Formula  Symmetry  Case  Method  Result
cubic intermetallic HfSn  No. 198  -  ML-r2SCAN meta-GGA  largest phonon frequency in the Brillouin zone 186 cm-1
GeS2  P21/c  P on Ge's site  ML-r2SCAN+rVV10, against HSE06's band edges  deepest defect level measured from the nearest band edge 1.23 eV